Output of a DFT surrogate for real and hypothetical materials (not simulated directly)

ML-r2SCAN run on La3Zn4Si2 in C2/m finished: compression modulus = 70 GPa
ML-r²SCAN+rVV10 run on ZnAg2SiSeS3 in Cm finished: compression modulus = 69 GPa
ML-r²SCAN+U run on V2MoO8 in P21/m finished: compression modulus = 60 GPa
ML-r2SCAN run on Cu2YGe2 in I4/mmm finished: compression modulus = 112 GPa